Values estimated by a neural network for known or invented materials (not simulated directly).

At the ML model of a learned potential level, a-Ge–As–Te–S (7 at.% Ge, 53 at.% As, 29 at.% Te and 11 at.% S) shows a density of 4.75 g/cm³.